Values estimated by a neural network (not simulated directly):

With ML-r2SCAN+rVV10 with HSE06 band edges, we obtain for a Ta(100) (Im-3m)/NiTiO₃(0001) (R-3) Schottky contact (remark: this method failed a lab check) a Schottky barrier height for electrons of 0.82 eV.

With ML-DFT-r2SCAN, we obtain for Co₁₅Be₁₀P₆N₄ (space group F-43m) a ΔEf of -0.44 eV atom⁻¹.

With ML-r2SCAN+rVV10, we obtain for a CdZnTe₂(100) (P-4m2) [zincblende (110)]/Li₂S(110) (Fm-3m) junction, fit 2 (remark: this method failed a lab check) a work of separation of 0.39 J m⁻².

Calculations on the (100) facet of CaScS₂O₈ (space group I-4m2) with ML-DFT-r2SCAN yield an ionization potential of 5.74 eV.